Neural-network predictions for known or invented materials

SrNa2F8 (I-4, no. 82) was studied in ML-r²SCAN, where its predicted gap slope with log volume equals 0.53 eV.